{"formula": "rhombohedral MoRh2Pd", "sg": "R-3m", "xc": "ML-r²SCAN", "plasmonic figure of merit −ε′/ε″ at 633 nm": 0.19}
{"formula": "cubic MgPdCuZn", "sg": "F-43m", "xc": "ML-r²SCAN", "plasmonic figure of merit −ε′/ε″ at 633 nm": 5.13}
{"formula": "tetragonal La2PdIn8", "sg": "P4/mmm", "xc": "ML-r²SCAN", "plasmonic figure of merit −ε′/ε″ at 633 nm": 0.55}
{"formula": "tetragonal SrLa4In5", "sg": "P4/mmm", "xc": "ML-r²SCAN", "plasmonic figure of merit −ε′/ε″ at 633 nm": 0.23}
{"formula": "tetragonal ordered Ba0.5Sr0.5Ga2AgPd", "sg": "P-4m2", "xc": "ML-r²SCAN", "plasmonic figure of merit −ε′/ε″ at 633 nm": 0.99}
{"formula": "rhombohedral Ba2Al3Ge", "sg": "R-3m", "xc": "ML-r²SCAN", "plasmonic figure of merit −ε′/ε″ at 633 nm": 0.33}
{"formula": "orthorhombic PrRe4Si2", "sg": "Cmmm", "xc": "ML-r²SCAN", "plasmonic figure of merit −ε′/ε″ at 633 nm": 0.03}
{"formula": "tetragonal Pd2AgAu3Al4", "sg": "P-4m2", "xc": "ML-r²SCAN", "plasmonic figure of merit −ε′/ε″ at 633 nm": 0.54}
{"formula": "hexagonal ZnNb3S6", "sg": "P6_322", "xc": "ML-r²SCAN", "plasmonic figure of merit −ε′/ε″ at 633 nm": 0.02}
{"formula": "tetragonal Ta2ZrMo8", "sg": "I4mm", "xc": "ML-r²SCAN", "plasmonic figure of merit −ε′/ε″ at 633 nm": 0.09}
{"formula": "Co3Ni2Pd16Pt", "sg": "Immm", "xc": "ML-r²SCAN", "plasmonic figure of merit −ε′/ε″ at 633 nm": 0.70}
{"formula": "monoclinic Y4Pd2Ga5", "sg": "P2/m", "xc": "ML-r²SCAN", "plasmonic figure of merit −ε′/ε″ at 633 nm": 0.44}
{"formula": "orthorhombic Pd5Au", "sg": "Amm2", "xc": "ML-r²SCAN", "plasmonic figure of merit −ε′/ε″ at 633 nm": 0.71}
{"formula": "monoclinic SmAu2Ga5", "sg": "C2/m", "xc": "ML-r²SCAN", "plasmonic figure of merit −ε′/ε″ at 633 nm": 0.16}
{"formula": "rhombohedral Mg8Cu3Rh4Au4", "sg": "R-3m", "xc": "ML-r²SCAN", "plasmonic figure of merit −ε′/ε″ at 633 nm": 0.56}
{"formula": "tetragonal Sr2Cu4GeP3", "sg": "P-4m2", "xc": "ML-r²SCAN", "plasmonic figure of merit −ε′/ε″ at 633 nm": 0.24}
{"formula": "tetragonal MgNiPd2", "sg": "P4/mmm", "xc": "ML-r²SCAN", "plasmonic figure of merit −ε′/ε″ at 633 nm": 0.51}
{"formula": "tetragonal La2YPt2", "sg": "P4/mbm", "xc": "ML-r²SCAN", "plasmonic figure of merit −ε′/ε″ at 633 nm": 0.34}
{"formula": "monoclinic Ca10Hf10Sn3Bi6Se3", "sg": "C2/c", "xc": "ML-r²SCAN+rVV10", "plasmonic figure of merit −ε′/ε″ at 633 nm": 0.00}
{"formula": "MgSc2Cu2Ge3W7", "sg": "P1", "xc": "ML-r²SCAN", "plasmonic figure of merit −ε′/ε″ at 633 nm": 0.00}
{"formula": "Si2InSe", "sg": "Pm", "xc": "ML-r²SCAN+rVV10", "plasmonic figure of merit −ε′/ε″ at 633 nm": 0.02}
{"formula": "Ba2Te4Ga3Ge", "sg": "P-4m2", "xc": "ML-r²SCAN", "plasmonic figure of merit −ε′/ε″ at 633 nm": 0.00}
{"formula": "monoclinic RhAu2Sb2", "sg": "P2_1/m", "xc": "ML-r²SCAN", "plasmonic figure of merit −ε′/ε″ at 633 nm": 0.21}
{"formula": "tetragonal La2Pt4In3Sn", "sg": "I4/mmm", "xc": "ML-r²SCAN", "plasmonic figure of merit −ε′/ε″ at 633 nm": 0.41}